Properties predicted by machine learning (not first-principles results)

Compound & Symmetry & Method & Interband contribution to ε_2 at 5 eV \\
\hline
Ir11Ba & I4_1/amd & ML-DFT-r2SCAN & 7.1 \\
Cu3Ti8O9 & P-4m2 & ML-DFT-r2SCAN & 4.6 \\
CrSi2Pd9 & I4/mmm & ML-DFT-r2SCAN & 6.2 \\
CaMg2In6 & Immm & ML-DFT-r2SCAN & 2.7 \\
TiTe2Mo6 & P-31m & ML-DFT-r2SCAN & 13 \\
RuFeCa2N2 & Pmmm & ML-DFT-r2SCAN & 4.0 \\
Sc4FeCo3 & I4/mmm & ML-DFT-r2SCAN & 9 \\
Ir2Zn5 & C2/c & ML-DFT-r2SCAN & 10 \\
In8GaAl2 & Immm & ML-DFT-r2SCAN & 1.1 \\
Mn2WGe & F-43m & ML-DFT-r2SCAN & 13 \\
Mg5SrY6 & Immm & ML-DFT-r2SCAN & 4.0 \\
Zn4Au3 & Immm & ML-DFT-r2SCAN & 3.7 \\